# Estimates from a network trained on simulations for possibly hypothetical materials

IrO2(110)–HfSe2 monolayer interface by ML-r2SCAN+rVV10 with HSE06 band edges (remark: this method failed a lab check) => electron injection barrier 0.87 eV
Ga1 Nb1 O6 Sr2 (I4/m, no. 87), H_i, growth conditions most conducive to defect formation by ML-r2SCAN with HSE06 band edges (remark: further charges may be stable) => energy of defect formation with the Fermi level at the gap centre 1.09 eV
(0 1 0)-oriented Cr6 In1 Ni1 S18 Sn2 surface (Cc, no. 9) by ML-DFT-r2SCAN => E_vac − E_F 5.78 eV
Pt(111)/CaF2(110) (fluorite type) stack by ML-r2SCAN+rVV10 with HSE06 band edges => electron injection barrier 5.62 eV
amorphous 58.9Ta2O5–28Y2O3–13.1SiO2 (mol%) by ML-DFT-HSE06 (remark: a learned potential made the glass) => predicted band gap including tail states 4.83 eV
Mg1 Sn5 Ti4 (I4/m, no. 87) by ML-r2SCAN, quasi-harmonic to first order => mean linear thermal expansion coefficient at 300 K from r2SCAN 13.8 ×10⁻⁶ K⁻¹
In0.875Al0.125As/In0.75Al0.25As0.875Sb0.125 on InAs(110) by ML-HSE06 + spin-orbit coupling (remark: this method failed a lab check) => band offset VBM(In0.875Al0.125As) − VBM(In0.75Al0.25As0.875Sb0.125) -0.09 eV
(3 1 0)-oriented Cr3 Mn1 Zr2 surface (P4332, no. 212) by ML-DFT-r2SCAN => E_vac − E_F 3.71 eV